{"formula": "SrGa2GeN4", "sg": "I-42m", "xc": "ML-HSE06 with spin-orbit coupling where it matters, over all directions", "electron effective mass m* [m_0]": 0.229}
{"formula": "ordered Ba0.4Sr0.6Ru2O6", "sg": "P-1", "xc": "ML-r²SCAN", "electron effective mass m* [m_0]": 7.5}